Estimates, from a fitted model

Columns: ML-estimated work function [eV]; ML-estimated highest Γ-point phonon frequency [cm⁻¹]; ML-estimated linear coefficient of thermal expansion [ppm/K]; ML-estimated melting temperature [K]
Sn0.8Ga0.2: 4.19 148 19.9 460
Hf0.85Zr0.15B2: 4.29 823 5.9 3493
Pt2Fe: 5.00 218 11.1 1857
BrTbTe: 4.70 184 16.3 1477
BPr4: 2.77 341 10.5 1135
Na3Sr6Ga2Sb7: 3.47 208 18.8 1254
Ba3Ca2Al6Si7: 2.93 429 13.2 1405
Eu2Fe3Si6Ir2: 3.83 465 10.3 1670
BiCrOSe2: 4.63 478 12.2 1227
Rb2SeI6: 5.13 187 43.2 686
Cu3AsS3: 5.16 378 13.4 899
Li0.9Ti0.1 (Im-3m, No. 229): 2.94 379 39.1 485
CH6NSnB3: 4.92 3159 21.1 557
HfS1.8Se0.2: 5.42 333 11.4 1692
SbSeCl: 5.13 261 23.2 664
CH5Si2SnCl3: 4.74 2403 25.0 426
rubidium tin trichloride: 4.63 196 29.5 546
Co2S: 4.76 387 15.0 1281
Cs0.53K0.47Cl: 3.51 145 40.4 916
CsNdSe2: 4.00 168 16.2 1668
Zr0.85Sc0.15: 3.84 196 7.0 1781
Sn0.94Zn1.06N2: 4.78 669 5.3 1662
Sr14CdSb11: 3.30 164 16.9 1563
K2Cr3GeSe4S4: 4.54 407 17.2 1123
KTbSiO4 (P212121, No. 19): 3.88 973 11.7 1798
Ni3(BaSe)2: 2.79 245 16.9 1358
InTe0.6S0.4: 4.55 255 16.8 958
TbTe3BrCl8: 5.35 342 26.1 568
Pd0.94Br0.06S2: 5.04 471 5.1 969
SbSn6: 4.36 134 17.8 502
KCaCuO3: 4.02 684 18.8 1350
KBa2O4: 3.10 767 21.8 1282